Estimates, from a fitted model

Columns: ML-estimated band gap energy [eV]; ML-estimated linear thermal expansion coefficient [ppm/K]; ML-estimated static dielectric constant; ML-estimated modulus of compression [GPa]; ML-estimated modulus of rigidity [gigapascals]
HfCdGa2S6 | 2.6, 8.9, 13.1, 43.8, 21.5
Sr3ZrN4 | 1.8, 11.8, 15.9, 81, 39.9
R-3m CdSnN2 | 1.4, 8.9, 23.5, 157, 80
BaBiO5N0.9S0.1 | 3.3, 19.4, 13.2, 42.8, 16.6
R-3 Ni2TaLaO6 | 3.1, 9.9, 20.0, 166, 78
Ba4Bi3S8Cl | 1.4, 17.4, 34.3, 38.6, 21.1
LaBa2Ga3O8 | 4.6, 9.1, 14.4, 92, 42.3
In0.9Al0.1As | 0.62, 5.3, 14.6, 61, 29.5
CdS0.24Te0.76 | 1.5, 5.2, 10.4, 46.4, 15.2
EuZnAgP2 | 0.9, 13.5, 18.9, 64, 39.3
CaS0.5Te0.5 | 3.8, 14.1, 10.4, 51, 31.9
Nd0.1La1.9O3 | 5.4, 12.0, 22.1, 116, 45.2
Ge0.05Pb0.9Se0.95S0.1 | 0.32, 19.4, 219, 48.5, 24.1
Sr3Ge(PtS4)2 | 1.7, 14.4, 13.2, 51, 23.6
Mn0.47Fe0.53Sb2O4 | 2.0, 9.2, 12.2, 52, 22.4
RbTlTe2 | 0.8, 28.1, 13.1, 17.1, 10.0
YbTaSi2O8 | 4.2, 4.0, 11.8, 177, 86
AgTl1.96Rb0.04I3 | 2.5, 30.1, 17.3, 19.0, 8.5
Cs1.9K0.1AgBiBr6 | 2.1, 25.5, 13.0, 23.5, 8.8
Be0.7Zn0.3O | 6.5, 7.1, 8.4, 188, 108
Na2Fe2Bi2IrO9 | 1.4, 11.3, 24.6, 84, 39.5
Cmce Ti2Pb4PtO10 | 2.3, 14.4, 68, 71, 33.0
P-6 CdAgBO3 | 2.8, 11.8, 11.2, 100, 26.5
Ba2Si4O9F2 | 7.4, 12.1, 7.6, 71, 40.1